ML estimates for known or invented materials

Task: estimate the ML-r2SCAN+rVV10 result for I4/mmm TiAl3(101) on P21/c Ag2SiS3(001), fit 2 (remark: this method failed a lab check).
Answer: work of separation W_sep 1.6 J/m2

Q: What does ML-r2SCAN+rVV10 give for C2/c PrNbO4(110) on Pnma LaAsTe(001), fit 2 (remark: this method failed a lab check)?
A: The work of separation W_sep is 1.1 J/m2.

Task: estimate the ML-r2SCAN+rVV10 result for BaO (100) with an Y2C (0001) overlayer (remark: this method failed a lab check).
Answer: work of separation W_sep 1.0 J/m2

Q: What does ML-r2SCAN+rVV10 give for Ho2O2Se (0001) with a Ni3Sn4 (100) overlayer (remark: this method failed a lab check)?
A: The work of separation W_sep is 1.3 J/m2.

Task: estimate the ML-r2SCAN+rVV10 result for CaMgC2O6 (10-14) with a Pd (111) overlayer (remark: this method failed a lab check).
Answer: work of separation W_sep 0.7 J/m2

Task: estimate the ML-r2SCAN+rVV10 result for TmOI (001) with a Ta3N5 (001) overlayer (remark: this method failed a lab check).
Answer: work of separation W_sep 0.4 J/m2

Task: estimate the ML-r2SCAN+rVV10 result for KErS2 (0001) with a cubic HfO2 (111) overlayer, coincidence cell 2 (remark: this method failed a lab check).
Answer: work of separation W_sep 0.2 J/m2

Task: estimate the ML-r2SCAN+rVV10 result for Nb3Au (111) with a Sr (0001) overlayer (remark: this method failed a lab check).
Answer: work of separation W_sep 2.0 J/m2

Q: What does ML-r2SCAN+rVV10 give for Ge (100) with an AlN (0001)A overlayer (remark: this method failed a lab check)?
A: The work of separation W_sep is 2.4 J/m2.

Q: What does ML-r2SCAN+rVV10 give for ZnAl2O4 (100) with an ilmenite-type CaSnO3 (10-14) overlayer, coincidence cell 2 (remark: this method failed a lab check)?
A: The work of separation W_sep is 2.8 J/m2.

Q: What does ML-r2SCAN+rVV10 give for Pnma Ca2Si(001) on P-43m Cu3NbSe4(110) (remark: this method failed a lab check)?
A: The work of separation W_sep is 1.4 J/m2.

Task: estimate the ML-r2SCAN+rVV10 result for FeSe2 (101) with a Ba3SnO (100) overlayer (remark: this method failed a lab check).
Answer: work of separation W_sep 1.7 J/m2